| Formula | Space group | Functional | Predicted band gap [eV] |
|---|---|---|---|
| monoclinic Zn2Sr4SeO8 | P21/m | ML-r2SCAN+rVV10 | 2.33 |
| tetragonal Mn2Si6SnRu3O22 | P-421m | ML-r2SCAN+U | 0.40 |